Estimates from a network trained on simulations for known or invented materials (not first-principles results).

C<sub>4</sub>H<sub>8</sub>Cd<sub>3</sub>N<sub>6</sub>O<sub>10</sub>Se<sub>2</sub> (#14)
functional: ML-r²SCAN+rVV10 shifted to the HSE06 gap
onset of direct absorption at 10 per μm: 6.24 eV

Na<sub>9</sub>Sb<sub>5</sub>Se<sub>2</sub>S<sub>13</sub> (#7)
functional: ML-r²SCAN+rVV10 shifted to the HSE06 gap
onset of direct absorption at 10 per μm: 3.02 eV

Be<sub>2</sub>GaBi<sub>3</sub>O<sub>8</sub> (#1)
functional: ML-r²SCAN+rVV10 shifted to the HSE06 gap
onset of direct absorption at 10 per μm: 4.35 eV

B<sub>2</sub>O<sub>2</sub>(CN<sub>2</sub>) (#164)
functional: ML-r²SCAN shifted to the HSE06 gap
onset of direct absorption at 10 per μm: 6.73 eV